Neural-network predictions for real and hypothetical materials.

ML-r2SCAN+rVV10 predicts that Tl₂Zn₃Te₄ [Ibam] (300 K) has a lattice heat conductivity of 0.4 W m-1 K-1.
ML-DFT-r2SCAN gives CsCrHfSe₄ [Imma] (300 K) a lattice heat conductivity of 1.7 W m-1 K-1.
ML-r2SCAN+rVV10 predicts that Ge₂O₃S [P3̄m1] (300 K) has a lattice heat conductivity of 10 W m-1 K-1.
ML-DFT-r2SCAN gives LuBO₃ [Pnma] (300 K) a lattice heat conductivity of 6 W m-1 K-1.
ML-DFT-r2SCAN predicts that ordered MgSe₀.₈S₀.₂ [Pnma] (300 K) has a lattice heat conductivity of 3.1 W m-1 K-1.
ML-DFT-r2SCAN gives MgIn₂WO₇ [P4/m] (300 K) a lattice heat conductivity of 2.8 W m-1 K-1.
ML-r2SCAN+rVV10 gives La₅Ga₆AgSe₁₇ [P1] (300 K) a lattice heat conductivity of 0.6 W m-1 K-1.
ML-r2SCAN+rVV10 predicts that ordered Sr₀.₇₅Ba₀.₂₅Te [Cmmm] (300 K) has a lattice heat conductivity of 7 W m-1 K-1.
ML-DFT-r2SCAN predicts that Tl3AgH2F8 [P-43m] (at 300 K) has a lattice heat conductivity of 0.6 W m-1 K-1.
ML-DFT-r2SCAN predicts that RaSr2Ca2F10 [I4/mmm] (at 300 K) has a lattice heat conductivity of 2.7 W m-1 K-1.
ML-r2SCAN+U gives GeTeO₄ [R3m] (300 K) a lattice heat conductivity of 8 W m-1 K-1.
ML-DFT-r2SCAN predicts that ErI₂F [C2/c] (300 K) has a lattice heat conductivity of 1.4 W m-1 K-1.